Predictions of a model fitted to DFT for possibly hypothetical materials (not simulated directly)

- Si(110) covered by TaCr2: ML-DFT (r2SCAN) interfacial energy per unit area (γ_int) 0.74 J m⁻²
- AlGaN2(000-1) covered by PdSb2: ML-DFT (r2SCAN) interfacial energy per unit area (γ_int) 2.25 J m⁻²
- GaSb(100) covered by ScIr: ML-DFT (r2SCAN) interfacial energy per unit area (γ_int) 0.59 J m⁻²
- AlAs(110) covered by NbB: ML-DFT (r2SCAN) interfacial energy per unit area (γ_int) 1.75 J m⁻²
- In2AsP(110) covered by TiB: ML-DFT (r2SCAN) interfacial energy per unit area (γ_int) 1.01 J m⁻²
- InAlP2(001) covered by VSi2: ML-DFT (r2SCAN) interfacial energy per unit area (γ_int) 1.49 J m⁻²
- Mo2N on ZnO(0001): ML-DFT (r2SCAN) interfacial energy per unit area (γ_int) 0.21 J m⁻²
- CoGa on c-BN(001): ML-DFT (r2SCAN) interfacial energy per unit area (γ_int) 4.13 J m⁻²